Correction: the ML-estimated a lattice parameter of CeB (I41/acd) is 3.347 ångströms.